Surrogate-model predictions

ceria (CeO2), Ta on Ce's site next to interstitial F by ML-estimated HSE06 (remark: shallow levels aren't counted) => energy of the 0/-1 transition above the valence band top 3.3 eV
zinc-blende GaSb, Cl_i interstitial beside substitutional Si on the Ga sublattice by ML-predicted HSE06 (remark: shallow levels aren't counted) => transition level above valence band (+2/0) 0.13 eV
cuprite (Cu2O), Mg occupying one Cu site and Si substituting for O side by side by ML-predicted HSE06 (remark: shallow levels aren't counted) => +1/0 level relative to the VBM 1.6 eV
3C-SiC, Al_Si-Mn_i pair by ML-predicted HSE06 (remark: shallow levels aren't counted) => location of ε(+2/+1) above the valence band edge 0.49 eV
β-Si3N4, Se_N-Ti_Si complex by estimated HSE06 (remark: shallow levels aren't counted) => transition level above valence band (+1/0) 2.61 eV
HfZrO4 (space group Pc), Sb on Zr's site next to interstitial F, an ordered alloy by estimated HSE06 (remark: shallow levels aren't counted) => energy of the +2/+1 transition above the valence band top 0.49 eV
diamond cubic Si (space group Fd-3m), interstitial O immediately neighbouring interstitial Mn by ML-estimated HSE06 (remark: shallow levels aren't counted) => +2/+1 level relative to the VBM 0.2 eV
baddeleyite (ZrO2), nearest-neighbour configuration of Ba on the Zr sublattice and substitutional Ti on the Zr site by ML-predicted HSE06 (remark: shallow levels aren't counted) => -2/-3 level, VBM-referenced 4.38 eV
alpha-quartz GeO2 (space group P3121), Li_Ge-W_Ge complex by ML-predicted HSE06 (remark: shallow levels aren't counted) => ε(0/-1) above the valence band maximum 2.57 eV
wurtzite GaN, one H atom in an interstitial position paired with Sr on the Ga sublattice at nearest-neighbour distance by estimated HSE06 (remark: shallow levels aren't counted) => transition level for +1/0 relative to the VBM 0.21 eV
sphalerite (ZnS), single Ga atom replacing S paired with Na on the Zn sublattice at nearest-neighbour distance by ML-estimated HSE06 (remark: shallow levels aren't counted) => transition level above valence band (+3/+2) 0.22 eV
hafnon (HfSiO4), complex of Cu at a Si site and a C_i interstitial by ML-HSE06 (remark: shallow levels aren't counted) => position of the -3/-5 level above the VBM 5.95 eV